Output of a DFT surrogate for known or invented materials.

Calculations on the Ag–Zr antisite pair in Ag2ZrCu6 [P6/mmm] (charge: 0) with ML-r²SCAN yield an antisite pair formation energy (nearby sites) of 0.62 eV.
Calculations on the Si–Re antisite pair in Ta2Re3Si [P63/mmc] (charge: 0) with ML-r²SCAN yield an antisite pair formation energy (nearby sites) of 0.97 eV.
Calculations on the Cs–Ge antisite pair in Cs4GeBr6 [R-3c] (charge: 0) with ML-r²SCAN+rVV10 yield an antisite pair formation energy (nearby sites) of 1.18 eV.
With ML-r²SCAN, we obtain for the Al–Nb antisite pair in Nb4Al11 [P6/m] (charge: 0) an antisite pair formation energy (nearby sites) of 1.72 eV.
Calculations on the Nb–Li antisite pair in Li3Nb2O6 [R32] (charge: 0) with ML-r²SCAN+U yield an antisite pair formation energy (nearby sites) of 2.02 eV.
With ML-r²SCAN, we obtain for the Pb–Ti antisite pair in Ti4NiB3PbC3 [P63/mmc] (charge: 0) an antisite pair formation energy (nearby sites) of 5.28 eV.
With ML-r²SCAN, we obtain for the In–Pt antisite pair in YPtIn [Pnma] (charge: 0) an antisite pair formation energy (nearby sites) of 1.53 eV.
Calculations on Co and Sc on each other's sites in Sc6Co3Se8S4 [Fd-3m] (charge: 0) with ML-r²SCAN yield an antisite pair formation energy (nearby sites) of 1.37 eV.